| crystal | method | remark | ideal work of separation (W_sep) [J/m^2] |
|---|---|---|---|
| cubic SrS(100)/cubic BaF2(111) interface, lattice match 2 | ML-r2SCAN+rVV10 | this method failed a lab check | 0.53 |
| tetragonal MnPd(110)/rhombohedral NaHF2(01-12) interface | ML-r2SCAN+rVV10 | this method failed a lab check | 0.45 |
| cubic SrN2O6(100)/tetragonal MnO2(110) interface | ML-r2SCAN+rVV10 | this method failed a lab check | 0.74 |
| P63/mmc Zr3Al3C5(0001) on F-43m CdSe(100) | ML-r2SCAN+rVV10 | this method failed a lab check | 1.71 |
| Ccce AuSn4(001) on P-4m2 InGaSb2(100) [zincblende (110)] | ML-r2SCAN+rVV10 | this method failed a lab check | 0.75 |
| P-6m2 ZrTe(11-20) on Fm-3m GeTe(111) | ML-r2SCAN+rVV10 | this method failed a lab check | 1.27 |
| hexagonal MoTe2(0001)/orthorhombic Cu3AsS4(010) interface | ML-r2SCAN+rVV10 | this method failed a lab check | 0.32 |
| tetragonal MnPt(101)/cubic BaZrO3(100) interface | ML-r2SCAN+rVV10 | this method failed a lab check | 1.52 |